A (001) slab of CaAg (P4/nmm) was studied in an ML model of the study of adsorption in HSE06 (starting from r²SCAN's structures), where its adsorption energy of S by HSE06 equals -2.7 eV.
A (001) slab of La4Ti2CoNi2Pt27 (P4/mmm) was studied in ML-r²SCAN, where its adsorption energy of O by r2SCAN equals 0.5 eV.
A (103) slab of LaRu2GeAs (I4mm) was studied in ML-RPBE, where its adsorption energy of H by RPBE equals -0.4 eV.
Within ML-r²SCAN, a (11-20) slab of Ba3MoN3 (R-3) is found to have an adsorption energy of CH3 by r2SCAN of 0.0 eV.